ML-r²SCAN gives Bi3C7Y3Zr7 [P6mm] a formation energy of -0.86 eV/atom.
ML-r²SCAN predicts that Ba2O7Pa2 [Imma] has a predicted band gap of 3.19 eV.
ML-r2SCAN+rVV10 predicts that a-(SiO2)0.723(B2O3)0.13(TiO2)0.147 (remark: a learned potential made the glass) has a formation energy of -2.91 eV/atom.
ML-r2SCAN+rVV10 with HSE06 band edges gives interstitial Te in BaTe [Fm-3m] (remark: further charges may be stable) a transition level above valence band (+1/0) of 0.32 eV.
ML-HSE predicts that Cs2Cd5SnSe8 [R3] has a formation energy of -0.80 eV/atom.
ML-r²SCAN gives Co6InSc12(321) surface [Im-3] a surface energy of 1.54 J/m2.
ML-r²SCAN predicts that As6B6Mg3O30Tb2 [P-4m2] has a shear modulus of 92 GPa.
ML-r2SCAN+rVV10 gives a-Si0.86B0.14O0.276N1.103 (remark: a learned potential made the glass) a formation energy of -1.35 eV/atom.
ML-r2SCAN+U gives O9SrV4 [P4/n] a bulk modulus of 53 GPa.
ML-r²SCAN gives Nb2TeW [P6_3/mmc] a bulk modulus of 160 GPa.
ML-r²SCAN predicts that W55Ti35Zn10 metallic glass (remark: a learned potential made the glass) has a density of 12.79 g/cm³.
ML-r²SCAN predicts that CoGa4In [I4/mcm] has a formation energy of -0.02 eV/atom.